Estimated by a model fitted to DFT

With estimated r2SCAN+rVV10, we obtain for cubic LuRh₂ (110) on cubic TiRu (111) a W_sep of 4.6 J/m².
With estimated r2SCAN+rVV10, we obtain for fcc Ni (111) on L10 MnPt (101) a W_sep of 3.92 J/m².
Calculations on WC-type ZrTe (101̄0) on kesterite Cu₂ZnSnS₄ (001) with estimated r2SCAN+rVV10 (remark: this method failed a lab check: work of separation) yield a W_sep of 0.63 J/m².
With estimated r2SCAN+rVV10, we obtain for the Hf-ended orthorhombic perovskite-structured SrHfO₃ (010)/RuAl (110) interface (remark: this method failed a lab check: a work of adhesion's change between two substrates) a W_sep of 1.56 J/m².
Calculations on Nb(110) on HfN(001) (rock salt structure) with estimated r2SCAN+rVV10 (remark: this method has passed no lab check, and failed one on pairs that react) yield a W_sep of 3.34 J/m².
Calculations on fluorite CaF₂ (110) on cubic LiCl (100) with estimated r2SCAN+rVV10 yield a W_sep of 0.46 J/m².
Calculations on the FeB-structured ZrSi (111)/Sb (0001) interface with estimated r2SCAN+rVV10 (remark: this method has passed no lab check, and failed one on pairs that react) yield a W_sep of 1.09 J/m².
With estimated r2SCAN+rVV10, we obtain for hexagonal Hf (0001) on cubic TiW (100) [bcc (100)] a W_sep of 3.98 J/m².
Calculations on trigonal Co₂AlSi₂ (112̄0) on fcc Al (100) with estimated r2SCAN+rVV10 yield a W_sep of 2.78 J/m².
Calculations on I41/amd Sn(100) on Cmcm BaZnOS(001) with estimated r2SCAN+rVV10 (remark: this method failed a lab check: work of separation) yield a W_sep of 0.54 J/m².
With estimated r2SCAN+rVV10, we obtain for hexagonal Ti₂InN (0001) on perovskite SrBiO₃ (011) (remark: this method failed a lab check: work of separation) a W_sep of 4.59 J/m².
With estimated r2SCAN+rVV10, we obtain for cubic ScNiSb (100) on cubic GaN (100) a W_sep of 3.43 J/m².